Within an ML model of the study of adsorption in HSE06+D4 (starting from r²SCAN+rVV10's structures), the (131) surface plane of Tm4CoSb4Pd7 (Amm2) is found to have an adsorption energy E_ads of CO calculated using HSE06 with the D4 dispersion correction of -1.75 eV.
Within ML-BEEF-vdW, on RPBE's structures, the (010) surface plane of Y2Ir2Al3 (C2/m) is found to have a ΔE_ads of O* (DFT, BEEF-vdW) of -2.56 eV.
The (010) surface plane of Ba2La2HfTi3O10N2 (P1) was studied in ML-RPBE, where its *CO adsorption energy ΔE from RPBE equals -0.74 eV.
Within ML-RPBE, the (0001) surface plane of Zr5Sn3P (P6_3/mcm) is found to have an Ead of H using RPBE of -1.05 eV.
The (11-20) surface plane of Pd4LiAu (P3m1) was studied in ML-RPBE, where its Ead of O using RPBE equals 0.88 eV.
Within ML-r2SCAN, the (110) surface plane of Ag4MoFe (P4/mmm) is found to have a ΔE_S* (r2SCAN) of -2.06 eV.
The (110) surface plane of LiMgAl7P8 (F-43m) was studied in an ML model of the study of adsorption in HSE06 (starting from r²SCAN's structures), where its adsorption energy E_ads of O at the HSE06 level equals 0.17 eV.
Within ML-RPBE, the (110) surface plane of Mg2Pd9Zn7 (I4mm) is found to have an Ead of C using RPBE of 3.64 eV.
The (11-2) surface plane of Fe5S6 (C2/m) was studied in ML-RPBE, where its Ead of C using RPBE equals 3.50 eV.
The (201) surface plane of Mn4TaC4 (C2/m) was studied in ML-RPBE, where its Ead of N using RPBE equals -0.17 eV.
The (112) surface plane of AgInTiS4 (P4_122) was studied in an ML model of the study of adsorption in HSE06+D4 (starting from r²SCAN+rVV10's structures), where its adsorption energy E_ads of CO calculated using HSE06 with the D4 dispersion correction equals -0.78 eV.
The (20-1) surface plane of HfZr8Zn2Au (P2/m) was studied in ML-r2SCAN, where its ΔE_F* (r2SCAN) equals -2.91 eV.
Within ML-r2SCAN, the (11-23) surface of W6RuC7 (P-6m2) is found to have a ΔE_H* (r2SCAN) of -1.07 eV.
Within ML-r2SCAN, the (100) surface plane of In2W4O15 (P2_1/c) is found to have a ΔE_Cl* (r2SCAN) of 1.08 eV.
Within an ML model of the study of adsorption in HSE06+D4 (starting from r²SCAN+rVV10's structures), the (110) surface of Ca4IrGa (Cmc21) is found to have an adsorption energy E_ads of CO calculated using HSE06 with the D4 dispersion correction of -1.82 eV.
Within an ML model of the study of adsorption in HSE06 (starting from r²SCAN's structures), the (100) surface of Li8Ni5 (I-43m) is found to have an adsorption energy E_ads of H at the HSE06 level of -0.75 eV.
Within ML-r2SCAN, the (111) surface plane of Ge3In2 (Im-3) is found to have a ΔE_H* (r2SCAN) of -0.16 eV.
The (010) surface plane of ZnAl2P2S (Imm2) was studied in an ML model of the study of adsorption in HSE06+D4 (starting from r²SCAN's structures), where its adsorption energy E_ads of OH calculated using HSE06 with the D4 dispersion correction equals 0.32 eV.
Within ML-r2SCAN, the (001) surface plane of Ba7SrRe2W3O24 (I4/mmm) is found to have a ΔE_H* (r2SCAN) of -0.27 eV.
Within ML-r2SCAN, the (11-24) surface plane of Lu2SnN (P6_3/mmc) is found to have a ΔE_H* (r2SCAN) of -0.85 eV.
Within an ML model of the study of adsorption in HSE06 (starting from r²SCAN's structures), the (10-10) surface plane of Ti2ZnC MAX phase is found to have an adsorption energy E_ads of Cl at the HSE06 level of -2.52 eV.
The (30-1) surface plane of Ag2Ga2Te3S (C2) was studied in ML-r2SCAN, where its E_ads of CO (r2SCAN) equals -0.34 eV.
Within an ML model of the study of adsorption in HSE06+D4 (starting from r²SCAN's structures), the (101) surface of K3CeHg36Au3 (I4/mmm) is found to have an adsorption energy E_ads of CO calculated using HSE06 with the D4 dispersion correction of -0.55 eV.
The (10-10) surface plane of Gd2Cu3Si (P6_3/mmc) was studied in ML-r2SCAN, where its E_ads of CH3 (r2SCAN) equals -0.14 eV.